# Predictions of a model fitted to DFT for known or invented materials (not simulated directly)

calcium rhodium arsenide (Ca2RhAs2) (space group P63/mmc, #194) by ML-r2SCAN+rVV10 -> plasma frequency 3.36 eV
Sc-W-Ru compound ScWRu (space group Imma, #74) by ML-DFT (r2SCAN) -> plasma frequency 4.56 eV
lanthanum gold selenide (La5AuSe4) (space group Immm, #71) by ML-DFT (r2SCAN) -> plasma frequency 2.57 eV
Mg-Ni-Sn compound MgNiSn (space group P4/nmm, #129) by ML-DFT (r2SCAN) -> plasma frequency 5.69 eV
WZr2TiN4 (space group P2/m) by ML-DFT (r2SCAN) -> plasma frequency 6.83 eV
Pd-Ag-Au compound PdAg2Au (space group F-43m, #216) by ML-DFT (r2SCAN) -> plasma frequency 7.11 eV
Lu-Ir-Mo compound Lu4Ir7Mo6 (space group Cmcm, #63) by ML-DFT (r2SCAN) -> plasma frequency 2.73 eV
Ca9 Cu6 Mg3 Nd6 Zn5 (space group Cmcm, #63) by ML-DFT (r2SCAN) -> plasma frequency 1.91 eV